Estimates, from a fitted model

# ML-estimated thermal conductivity κ [W/(cm K)]; ML-estimated formation enthalpy per atom [eV/atom]
Sr15Sn3W2O15: 0.0123 -2.51
Hf3Co3P4: 0.062 -1.09
Rb3AlP7 [P21/m]: 0.0126 -0.53
Ag2CoMnO4: 0.0331 -1.16
LiAg3Se2: 0.00406 -0.44
O7Ru2Tm2 [Fd-3m]: 0.0354 -2.53
Lu2Hf2O7 [Fd-3m]: 0.0177 -3.80
Rb3Ga2Sb3: 0.0143 -0.43
AgRhGeS4: 0.0127 -0.46
KMgBi2Cl9: 0.0052 -1.48
Zn0.79Mg0.21Se [P63mc]: 0.0417 -1.01
OsC: 0.78 0.12
Sb2BiAgS2O7: 0.0087 -1.19
CsNdSe2: 0.0160 -1.99
CMg6Si4: 0.051 -0.13
TlTmO2: 0.0188 -2.65
ZnGa4Se7: 0.0262 -0.80
Na2Si2Cd3S8: 0.0114 -0.98
Bi0.92In0.08S2: 0.0098 -0.30
MgSnAs2: 0.056 -0.37
ZrGeP: 0.241 -1.02
Na4ZnP2: 0.0231 -0.50
ZnAs1.04P0.96Sn: 0.0380 -0.28
Er2Yb2Lu2Ge6O21: 0.0358 -2.91